Estimated by a model fitted to DFT

* monoclinic Ga₂O₃, substitutional Cl on the O site complexed with substitutional Y on the Ga site: estimated HSE binding energy for neutral pair from neutral constituents (> 0 is attractive) -0.15 eV